Machine-learning estimates, not calculations

ML-estimated r2SCAN+rVV10 run on spinel Mg2GeO4(110) grown on orthorhombic BiInO3(010) finished: ideal work of separation = 2.47 J/m2
ML-estimated r2SCAN+rVV10 run on P4/mbm V3B2(110) on I4/mmm WSi2(110) finished: ideal work of separation = 4.92 J/m2
ML-estimated r2SCAN+rVV10 run on hexagonal C(0001) grown on cubic Ca(111) finished: ideal work of separation = 1.19 J/m2
ML-estimated r2SCAN+rVV10 run on hexagonal SrIn2P2(0001) grown on tetragonal LaOF(001) finished: ideal work of separation = 0.84 J/m2
ML-estimated r2SCAN+rVV10 run on MAX-phase Ti2AlN(0001) grown on hcp Tl(10-11) finished: ideal work of separation = 2.44 J/m2
ML-estimated r2SCAN+rVV10 run on F-43m BeSe(110) on Pnnm RuSb2(110) finished: ideal work of separation = 0.5 J/m2
ML-estimated r2SCAN+rVV10 run on I4/mcm CuAl2(110) on P6/mmm ScB2(0001) finished: ideal work of separation = 3.98 J/m2
ML-estimated r2SCAN+rVV10 run on cubic Cs2GeF6(111) grown on trigonal ZrS2(0001) finished: ideal work of separation = 0.18 J/m2
ML-estimated r2SCAN+rVV10 run on orthorhombic YGe(001) grown on cubic TmMg(100) finished: ideal work of separation = 2.07 J/m2
ML-estimated r2SCAN+rVV10 run on chalcopyrite CuAlTe2(110) grown on rhombohedral Sb2TeSe2(0001) finished: ideal work of separation = 0.21 J/m2
ML-estimated r2SCAN+rVV10 run on antifluorite Ir2P(110) grown on orthorhombic BiTi8O7(010) finished: ideal work of separation = 2.82 J/m2
ML-estimated r2SCAN+rVV10 run on hexagonal Co(10-10) grown on γ′-Cu3Al(001) finished: ideal work of separation = 4.18 J/m2
ML-estimated r2SCAN+rVV10 run on R-3 La4Ti3O12(10-14) on I-4 ZnAl2Se4(100) finished: ideal work of separation = 0.48 J/m2
ML-estimated r2SCAN+rVV10 run on CsCl-type LiTl(111) grown on tetragonal Mo3B2(110) finished: ideal work of separation = 2.57 J/m2
ML-estimated r2SCAN+rVV10 run on hexagonal Zn(0001) grown on rhombohedral CuRhO2(11-20) (remark: this method failed a lab check: work of separation) finished: ideal work of separation = 2 J/m2
ML-estimated r2SCAN+rVV10 run on P63/mmc Zr(10-10) on I41/amd Sn(100) finished: ideal work of separation = 2.82 J/m2
ML-estimated r2SCAN+rVV10 run on fcc Pt(111) grown on rhombohedral MgPSe3(0001) (remark: this method failed a lab check: work of separation) finished: ideal work of separation = 1 J/m2
ML-estimated r2SCAN+rVV10 run on trigonal Sc2C(0001) grown on orthorhombic YSi(010) finished: ideal work of separation = 1.62 J/m2
ML-estimated r2SCAN+rVV10 run on perovskite Ti3AlC(100) grown on tetragonal CoPt(001) finished: ideal work of separation = 4.76 J/m2
ML-estimated r2SCAN+rVV10 run on monoclinic PbTi3O7(001) grown on β-BaO2H2(001) finished: ideal work of separation = 1.58 J/m2
ML-estimated r2SCAN+rVV10 run on A15 Nb3Au(111) grown on hexagonal TaSi2(0001) finished: ideal work of separation = 3.95 J/m2
ML-estimated r2SCAN+rVV10 run on tetragonal Sn(101) grown on orthorhombic Ca3AsN(110) (remark: this method failed a lab check: work of separation) finished: ideal work of separation = 1.18 J/m2
ML-estimated r2SCAN+rVV10 run on cubic BaNbO3(110) grown on InSe(0001) (P63/mmc) (remark: this method failed a lab check: work of separation) finished: ideal work of separation = 0.44 J/m2
ML-estimated r2SCAN+rVV10 run on fcc Pd(111) grown on tetragonal ZnF2(100) (remark: this method failed a lab check: work of separation) finished: ideal work of separation = 0.57 J/m2